# Estimates from a network trained on simulations for materials that may not exist

formula, symmetry, case, method, remark, result
Rb2Ba2CeO5, "C2/m, #12", -, ML-r²SCAN, -, mh* 3.19 mₑ
Ca8S5Se, "I-4, #82", -, ML-r2SCAN+rVV10, -, plasma frequency ωp 1.52 eV
stack with a mixed oxide of samarium (75%) and lanthanum (25%) between amorphous SiO2 and amorphous HfO2, -, -, ML-r²SCAN, a learned potential made the glass; this method failed a lab check; the HfO2 is largely crystalline, Vth shift -0.537 V
Sc4C3 (110) deposited on BeTe (110), -, -, ML-r2SCAN+rVV10, this method failed a lab check, interfacial work of separation 1.74 J m-2
NaCaMgAlS4, "Pc, #7", -, ML-r²SCAN, -, mh* 2.75 mₑ
W3Ti on amorphous ZrO2 with 7 O/nm² between them, -, -, ML-r²SCAN, a learned potential made the glass; this method failed a lab check, "Φm,eff 4.07 eV"
a-Fe56Co8P29C7 (at.%), -, -, ML-r²SCAN, a learned potential made the glass; the modulus is about 15% above a fully relaxed glass's, E 157 GPa
Hg0.1875Cd0.8125S/InP on Cd0.4375Mg0.5625S(001), -, -, ML-HSE06+SOC, this method failed a lab check, ΔEc (InP relative to Hg0.1875Cd0.8125S) 0.51 eV
Au2AlTe3, "Cc, #9", -, ML-r2SCAN+rVV10, -, formation energy -0.17 eV/atom
amorphous Al60Si40 oxynitride with 39% N, -, -, an ML model of a learned potential, -, dens. 2.87 g/cm^3
Zr8NpN10O3, "R-3m, #166", -, ML-r²SCAN, -, mh* 7.0 mₑ
amorphous HfO2 covered by W3Mg, -, -, ML-r²SCAN, a learned potential made the glass, ideal work of separation with unrelaxed surfaces 2.44 J m-2
Mg6Ni3Fe2O12, "P-3m1, #164", (10-10) slab, ML-RPBE, -, C adsorption energy (RPBE) 3.87 eV
W5V2, "I4/mmm, #139", (103) slab, ML-r²SCAN, -, surface formation energy 3.58 J m-2
Pd20Te7 (11-20) deposited on YSe (100), -, -, ML-r2SCAN+rVV10, this method failed a lab check, interfacial work of separation 1.96 J m-2
Ac2Tm2Sn2Te5S5, "P-1, #2", -, ML-r²SCAN, -, electronic contribution to the dielectric constant from r2SCAN 8.6
V5Ag8Ir5Pd12, "C2/m, #12", -, ML-r²SCAN, -, shear modulus 61 GPa
melt-quenched amorphous Ge25Sb30Te28Se17 (at.%), -, -, ML-r2SCAN+D3, a learned potential made the glass, ΔEf 0.00 eV/atom
amorphous Al2O3 covered by crystalline Rh3ScNb4, -, -, ML-r²SCAN, a learned potential made the glass; this method failed a lab check, "Φm,eff 4.00 eV"
Cs4Pa3I4Br12, "Pm, #6", -, ML-r2SCAN+rVV10, -, shear modulus 6.4 GPa
CdIn2SiSb4, "I-42m, #121", -, "ML-r2SCAN+rVV10, quasi-harmonic to first order", -, mean linear thermal expansion coefficient at 300 K from r2SCAN 5.5 ×10⁻⁶ K⁻¹
V3OF11, "P21, #4", -, ML-r2SCAN+U, -, mh* 22.8 mₑ
YNb2O5N, "Pc, #7", -, ML-r²SCAN, -, estimated bandgap 2.79 eV
YB2 contact on AlGaAs2 (001), -, -, ML-r²SCAN, -, γ_int 0.27 J m-2